Estimates, from a fitted model

For each compound: ML-estimated bandgap [eV]; ML-estimated volume per atom [Å³]; ML-estimated total thermal conductivity [W/(cm K)]; ML-estimated Debye temperature [K]; ML-estimated ion-clamped dielectric constant
Lu$_2$TeCdS$_8$P$_2$: 2.4, 23.4, 0.0104, 221, 5.9
Ge$_{0.1}$Hg$_3$K$_2$S$_8$Sn$_{1.9}$: 2.5, 27.1, 0.0059, 161, 5.3
Y$_2$Si$_3$Ag$_2$Te$_{10}$: 1.0, 30.1, 0.0072, 171, 9.5
Cs$_2$Ag$_2$GeS$_4$: 3.0, 28.2, 0.00475, 168, 4.50
BiRuTe: 0.17, 23.0, 0.0432, 277, 24.9
Cd$_3$Tb$_{1.88}$La$_{0.12}$P$_4$Se$_{16}$ (#60): 2.0, 26.3, 0.0083, 186, 6.8
Ba$_5$Fe$_3$ClO$_{12}$: 2.1, 16.25, 0.0207, 329, 3.97
Cu1.99Zn1.03Sn0.891Ge0.099Se4: 1.0, 22.9, 0.0330, 251, 8.8
Na$_{0.2}$Li$_{0.8}$F: 12.0, 9.17, 0.068, 625, 1.85
TlVH$_2$O$_3$: 2.1, 12.39, 0.0152, 266, 4.20
La$_4$SnS$_7$: 2.2, 24.5, 0.0092, 277, 7.5
Ga$_{1.6}$Al$_{0.4}$CdS$_4$: 3.5, 22.3, 0.0194, 287, 5.1
Ti$_2$Al$_{12}$Cd$_3$Ni$_3$O$_{28}$: 3.3, 10.07, 0.0338, 651, 3.54
Al$_{0.205}$B$_{0.205}$In$_{0.05}$Ga$_{0.54}$N: 4.0, 10.44, 0.083, 687, 4.74
Ag3Sb0.95Ru0.05O3: 2.1, 15.62, 0.0068, 167, 5.9
Cs$_2$Al$_2$Se$_5$: 2.6, 33.1, 0.0073, 138, 4.10
PSBr: 2.7, 26.5, 0.0226, 165, 5.3
Ca0.15Mg2.85N2: 3.1, 12.35, 0.065, 715, 4.64
H$_2$Sn$_6$O$_{13}$: 3.7, 11.24, 0.073, 468, 3.81
Ag$_3$SCl: 1.2, 20.7, 0.00360, 147, 5.7
Cu1.96Hg0.0099Zn0.9801Ge0.28Si0.74Se4: 1.8, 21.4, 0.0155, 266, 7.7
Mg$_2$NaInS$_4$: 3.4, 21.5, 0.0258, 319, 4.52
palladium pernitride: 1.1, 10.27, 0.60, 421, 16.0
BaZnTeO: 2.6, 24.8, 0.0176, 212, 5.6